Crystal & Functional & Remark & Work of adhesion W$_{ad}$ for rigid separation [J m-2] \\
\hline
Re$_{3}$W on top of a-HfO$_{2}$ & ML-r2SCAN & a learned potential made the glass & 2.85 \\
Ba$_{3}$Pt on top of a-SiO$_{2}$ & ML-r2SCAN & a learned potential made the glass & 2.36 \\
crystalline IrRu on top of a-HfSiO$_{4}$ & ML-r2SCAN & a learned potential made the glass & 0.86 \\
Sb$_{3}$Cd on top of a-HfO$_{2}$ & ML-r2SCAN & a learned potential made the glass & 0.46 \\
HfZr on top of a-SiO$_{2}$ & ML-r2SCAN & a learned potential made the glass & 3.23 \\
largely disordered PbRh on top of a-Al$_{2}$O$_{3}$, interfacial oxygen 4.5 nm⁻² & ML-r2SCAN & a learned potential made the glass & 2.04 \\
crystalline NbTaC$_{2}$ on top of a-HfO$_{2}$ & ML-r2SCAN & a learned potential made the glass & 1.80 \\
AuRe on top of a-Al$_{2}$O$_{3}$ & ML-r2SCAN & a learned potential made the glass & 0.54 \\
Al$_{3}$Sr on top of a-HfSiO$_{4}$, interfacial oxygen 4.5 nm⁻² & ML-r2SCAN & a learned potential made the glass & 1.90 \\
Cr$_{3}$Hf on top of a-ZrO$_{2}$ & ML-r2SCAN & a learned potential made the glass & 3.72 \\
TaTi on top of a-HfO$_{2}$ & ML-r2SCAN & a learned potential made the glass & 3.83 \\
crystalline Zr3AlC4 on amorphous Al2O3 with 2 O/nm² between them & ML-r2SCAN & a learned potential made the glass & 3.01 \\
Ca$_{3}$Cu on top of a-HfO$_{2}$ & ML-r2SCAN & a learned potential made the glass & 2.75 \\
crystalline ScZrN$_{2}$ on top of a-ZrO$_{2}$, interfacial oxygen 2 nm⁻² & ML-r2SCAN & a learned potential made the glass & 4.47 \\
Pt3Tl on amorphous HfO2 & ML-r2SCAN & a learned potential made the glass & 0.85 \\
Ta3Pd on amorphous HfO2 & ML-r2SCAN & a learned potential made the glass & 2.92 \\
CoSi on top of a-ZrO$_{2}$ & ML-r2SCAN & a learned potential made the glass & 1.48 \\
In$_{3}$Hf on top of a-SiO$_{2}$ & ML-r2SCAN & a learned potential made the glass & 0.14 \\
Au$_{3}$Al on top of a-Al$_{2}$O$_{3}$ & ML-r2SCAN & a learned potential made the glass & 1.22 \\
crystalline Zr3Nb on amorphous ZrO2 with 4.5 O/nm² between them & ML-r2SCAN & a learned potential made the glass & 3.63 \\
crystalline VN on top of a-Al$_{2}$O$_{3}$, interfacial oxygen 2 nm⁻² & ML-r2SCAN & a learned potential made the glass & 2.33 \\
Ni$_{3}$Mo on top of a-HfSiO$_{4}$ & ML-r2SCAN & a learned potential made the glass & 1.06 \\
crystalline Zr3WC4 on amorphous SiO2 & ML-r2SCAN & a learned potential made the glass & 1.04 \\
La$_{3}$Mo on top of a-Al$_{2}$O$_{3}$, interfacial oxygen 2 nm⁻² & ML-r2SCAN & a learned potential made the glass & 3.09 \\
crystalline V$_{3}$MoN$_{4}$ on top of a-Al$_{2}$O$_{3}$ & ML-r2SCAN & a learned potential made the glass & 1.25 \\
largely disordered CrHf on top of a-ZrO$_{2}$ & ML-r2SCAN & a learned potential made the glass & 4.62 \\
crystalline Zr$_{3}$AlC$_{4}$ on top of a-Al$_{2}$O$_{3}$, interfacial oxygen 7 nm⁻² & ML-r2SCAN & a learned potential made the glass & 1.73 \\
Tc3Ag on amorphous Al2O3 with 7 O/nm² between them & ML-r2SCAN & a learned potential made the glass & 1.93 \\
crystalline NbTaN$_{2}$ on top of a-HfO$_{2}$ & ML-r2SCAN & a learned potential made the glass & 1.46 \\
Fe$_{3}$Ca on top of a-Al$_{2}$O$_{3}$, interfacial oxygen 4.5 nm⁻² & ML-r2SCAN & a learned potential made the glass & 2.35 \\
largely disordered Zr$_{3}$Ir on top of a-Al$_{2}$O$_{3}$, interfacial oxygen 2 nm⁻² & ML-r2SCAN & a learned potential made the glass & 3.60 \\
TiY on amorphous ZrO2 with 7 O/nm² between them & ML-r2SCAN & a learned potential made the glass & 3.95 \\